Machine-learning estimates, not calculations

formula & functional & ideal work of separation [J/m^2] \\
\hline
hexagonal NbB$_2$(0001)/FeB-type ZrGe(001) & surrogate r2SCAN+rVV10 & 3.96 \\
P42/ncm AuI(001) on Fm-3m BaSe(100) & surrogate r2SCAN+rVV10 & 0.28 \\